Rough figures, taken from calculations and perturbed at random

## monoclinic Ga2O3, S on O's site next to S on O's site
approximate HSE06 results
transition level below conduction band (+2/0): 1.81 eV

## 4H-SiC [P63mc], Ga on Si's site next to Ga on Si's site
approximate HSE06 results
ε(-1/-2) above the valence band maximum: 0.62 eV

## Y2O3, diffusing Ge interstitials carrying total charge +4, bixbyite
approximate r2SCAN results
migration barrier (in all three dimensions): 1.4 eV

## bixbyite Sc2O3, Mn(i) [+3], unpaired electrons: 4
approximate HSE06 results
activation energy for migration (in all three dimensions): 0.57 eV

## monoclinic HfO2, S at a site normally held by O with one N atom in an interstitial position as its nearest neighbour
approximate HSE06 results
remark: S_O–N_i(+3) can rearrange into a lower defect; S_O–N_i can rearrange into a lower defect; N_i can rearrange into a lower defect; a level of S_O–N_i may be missing
energy released by the reaction S_O(+2) + N_i(+1) → S_O–N_i(+3): 1.16 eV

## silicon, Mn_int [+1], unpaired electrons: 4
approximate HSE06 results
energy barrier for diffusion (excluding formation) (in all three dimensions): 0.85 eV

## rutile GeO2, N on O's site next to a vacancy of O
approximate HSE06 results
energy released by the reaction N_O(-1) + v_O(+2) → N_O–v_O(+1): 1.17 eV

## fluorite CaF2, interstitially diffusing Al, q = +3
approximate r2SCAN results
remark: 2 of the search's elastic bands or relaxations gave no result, which could hide a lower path
migration barrier (in all three dimensions): 2.03 eV

## zinc-blende GaSb, vacant antimony site beside the gallium vacancy
approximate HSE06 results
remark: v_Sb can rearrange into a lower defect
binding energy, neutral complex from neutral partners: 3.06 eV

## wurtzite GaN, 1NN complex of one Sc atom in place of a host Ga atom with substitutional P on the N site
approximate HSE06 results
binding energy for E_F pinned at mid-gap: -0.43 eV

## α-Al2O3 [R-3c], C_O-Mg_Al pair
approximate HSE06 results
transition level above valence band (+1/0): 2.81 eV

## Ge [Fd-3m], C migration by the interstitial mechanism, diamond-cubic, charge 0, unpaired electrons: 2
approximate HSE06 results
migration barrier (in all three dimensions): 0.23 eV

## bulk 2H-WS2, Re on W's site next to interstitial H
approximate HSE06 results
+2/0 ionization level above the VBM: 0.24 eV

## bixbyite In2O3, W substituting for In next to Zr on the In site
approximate HSE06 results
complex binding energy for total charge +3: -0.35 eV

## monoclinic ZrO2 [P21/c], Ta substituting for Zr as a nearest neighbour of a single Sc atom replacing Zr
approximate HSE06 results
binding energy (positive if they attract) (Sc_Zr(-1) + Ta_Zr(0) → Sc_Zr–Ta_Zr(-1)): 0.3 eV

## zinc-blende InP, Se on P's site next to Se on P's site
approximate HSE06 results
energy released by the reaction Se_P(+1) + Se_P(+1) → Se_P–Se_P(+2): -0.66 eV